Rough figures, taken from calculations and perturbed at random

formula, symmetry, system, theory, energy barrier for diffusion (excluding formation) (in all three dimensions) [eV]
SiC, F-43m, "Li interstitial in charge state +1, 3C", approximate r2SCAN, 1.46